Estimates, from a fitted model

It is well established that the ML-estimated thermal conductivity κ of YBiRu is 6.5 W m⁻¹ K⁻¹.
Furthermore, Yb₂Nd₂Er₂Si₆O₂₁ exhibits an ML-estimated thermal conductivity of 0.0403 W/(cm K).
Typical value at room temperature, ML-estimated total thermal conductivity of SrGa₂GeS₆: 0.91 W/(m K)
The ML-estimated thermal conductivity of HfNiPb is close to 3.9 W/(m K).
> what's the room-temperature ML-estimated total thermal conductivity of Ca₀.₈₀₃₂Sr₀.₂₀₀₈Mg₀.₉₈₂Fe₀.₀₁₁Mn₀.₀₀₃C₂O₆?
9.5 W/(m K)
The ML-estimated room-temperature thermal conductivity shown by Ca₀.₇₅Sr₀.₂₅F₂ is 4.7 W/(m K).
In CsO3 the ML-estimated thermal conductivity is 0.81 W/(m K) at room temperature.
Na₃CdCl₅ datasheet
ML-estimated heat conductivity (typ.): 1.41 W/m·K